Calculated results with some random noise added

With approximate r2SCAN, we obtain for the interstitial Al atom in charge state +3 in GeO2 (rutile) an activation energy for migration (along [0 0 1]) of 0.26 eV.